Q: What does ML-r²SCAN give for CdFe2S4 (space group Cccm)?
A: The bulk modulus is 33.0 GPa.

Q: What does ML-r²SCAN give for Ge2S3 (space group C2)?
A: The bulk modulus is 13.5 GPa.

Task: estimate the ML-r²SCAN result for Ca3La2Y9Cu11Si12Ni11 (space group Pmmm).
Answer: bulk modulus 102 GPa

Task: estimate the ML-r²SCAN result for Sc2TaAl9 (space group P4/mmm).
Answer: bulk modulus 106 GPa